Estimates for ideal, clean interfaces

Q: What does ML-estimated r2SCAN+rVV10 give for Pmmn Cu3Al(100) on P-6m2 MoP(10-11)?
A: The interface separation energy is 3.21 J/m².

Task: estimate the ML-estimated r2SCAN+rVV10 result for the palladium(001)/titanium nitride (110) interface (remark: this method has passed no lab check, and failed one on pairs that react).
Answer: work of interfacial separation per unit area 3.48 J/m²

Q: What does ML-estimated r2SCAN+rVV10 give for Bi2Al4O9(100) grown on BST50(100) [perovskite (110)]?
A: The interface separation energy is 0.96 J/m².

Task: estimate the ML-estimated r2SCAN+rVV10 result for Ni(111) on ZrO2(110) (polar orthorhombic hafnia structure) (remark: this method failed a lab check: a work of adhesion's change between two substrates).
Answer: work of interfacial separation per unit area 1.78 J/m²

Task: estimate the ML-estimated r2SCAN+rVV10 result for sodium tetrafluoroaluminate (010) grown on bismuth selenide (0001).
Answer: interface separation energy 0.21 J/m²

Task: estimate the ML-estimated r2SCAN+rVV10 result for Pnma Sr2Ge(100) on P63mc GaN(10-10).
Answer: interface separation energy 1.58 J/m²

Task: estimate the ML-estimated r2SCAN+rVV10 result for barium iodide (001) grown on titanium dioxide (101) (P42/mnm).
Answer: interface separation energy 0.6 J/m²

Task: estimate the ML-estimated r2SCAN+rVV10 result for the thallium(0001)/Ru-terminated ruthenium monosilicide (111) interface (remark: this method has passed no lab check, and failed one on pairs that react).
Answer: work of interfacial separation per unit area 1.86 J/m²

Task: estimate the ML-estimated r2SCAN+rVV10 result for TiW(111) [bcc (111)] grown on antimony selenide (100) (remark: this method failed a lab check: work of separation).
Answer: interface separation energy 3.11 J/m²

Q: What does ML-estimated r2SCAN+rVV10 give for the gallium(010)/molybdenum monocarbide (10−10) interface (remark: this method has passed no lab check, and failed one on pairs that react)?
A: The work of interfacial separation per unit area is 2.68 J/m².

Task: estimate the ML-estimated r2SCAN+rVV10 result for tin dioxide (110) grown on hafnium triselenide (001).
Answer: interface separation energy 0.34 J/m²

Task: estimate the ML-estimated r2SCAN+rVV10 result for HoRh(110) grown on zirconium monotelluride (10-10).
Answer: interface separation energy 1.55 J/m²

Q: What does ML-estimated r2SCAN+rVV10 give for Ga4GeO8(001) grown on cubic cadmium sulfide (110)?
A: The interface separation energy is 0.49 J/m².

Q: What does ML-estimated r2SCAN+rVV10 give for Ti2GaC(0001) grown on magnesium stannide (111) (remark: this method failed a lab check: work of separation)?
A: The interface separation energy is 2.27 J/m².

Task: estimate the ML-estimated r2SCAN+rVV10 result for HoMg(110) grown on SrZn2As2(0001) (remark: this method failed a lab check: work of separation).
Answer: interface separation energy 1.9 J/m²

Task: estimate the ML-estimated r2SCAN+rVV10 result for P63/mmc Mg(10-11) on Pm-3m VRh3(100).
Answer: interface separation energy 3.25 J/m²

Q: What does ML-estimated r2SCAN+rVV10 give for the palladium(001)/Zr-terminated zirconium diboride (0001) interface (remark: this method has passed no lab check, and failed one on pairs that react)?
A: The work of interfacial separation per unit area is 5.73 J/m².

Q: What does ML-estimated r2SCAN+rVV10 give for the bismuth(0001)/zinc blende-structured silicon carbide (110) interface (remark: this method failed its lab check)?
A: The work of interfacial separation per unit area is 1.21 J/m².

Task: estimate the ML-estimated r2SCAN+rVV10 result for hexagonal carbon(0001) grown on lanthanum borate (100) (remark: this method failed a lab check: work of separation).
Answer: interface separation energy 0.33 J/m²

Task: estimate the ML-estimated r2SCAN+rVV10 result for silicon carbide (100) (F-43m) grown on rhombohedral lanthanum aluminate (01-12).
Answer: interface separation energy 2.05 J/m²

Q: What does ML-estimated r2SCAN+rVV10 give for LaCuO3(10-14) grown on praseodymium aluminate (11-20) (remark: this method failed a lab check: work of separation)?
A: The interface separation energy is 3.34 J/m².

Q: What does ML-estimated r2SCAN+rVV10 give for erbium arsenide (100) grown on HfPdSn(100) (remark: this method failed a lab check: work of separation)?
A: The interface separation energy is 1.62 J/m².

Task: estimate the ML-estimated r2SCAN+rVV10 result for Fd-3m ScNi2(111) on Pm-3m FeNi3(100).
Answer: interface separation energy 4.47 J/m²

Task: estimate the ML-estimated r2SCAN+rVV10 result for aluminum diboride (0001) grown on NdPt2(110).
Answer: interface separation energy 3.62 J/m²

Q: What does ML-estimated r2SCAN+rVV10 give for RbTmS2(10-14) grown on gallium arsenide (110)?
A: The interface separation energy is 0.59 J/m².

Task: estimate the ML-estimated r2SCAN+rVV10 result for Pnma Ru4Si3(001) on P6/mmm YSi2(10-10).
Answer: interface separation energy 3.38 J/m²

Task: estimate the ML-estimated r2SCAN+rVV10 result for chrome carbide (100) grown on titanium(10-11).
Answer: interface separation energy 5.33 J/m²

Task: estimate the ML-estimated r2SCAN+rVV10 result for cubic lanthanum aluminate (110) grown on RbTmO2(10-14).
Answer: interface separation energy 0.94 J/m²

Q: What does ML-estimated r2SCAN+rVV10 give for R-3m LiPb(10-11) on Pm-3m RbCaF3(100) (remark: this method failed a lab check: work of separation)?
A: The interface separation energy is 0.76 J/m².

Task: estimate the ML-estimated r2SCAN+rVV10 result for ZrRu(111) grown on iron diphosphide (101) (remark: this method failed a lab check: work of separation).
Answer: interface separation energy 4.19 J/m²

Q: What does ML-estimated r2SCAN+rVV10 give for silver(100) grown on antimony telluride (0001) (remark: this method failed a lab check: work of separation)?
A: The interface separation energy is 0.9 J/m².

Q: What does ML-estimated r2SCAN+rVV10 give for cobalt disilicide (111) grown on LuPd(111)?
A: The interface separation energy is 3.03 J/m².